ML estimates

At the ML-HSE06 with spin-orbit coupling where it matters, over all directions level, In11YN12 [P3m1] shows an electron effective mass of 0.10 m_0. According to ML-r²SCAN+rVV10, K2MgSnTe4 [I-42m] has an electron effective mass of 0.4 m_0.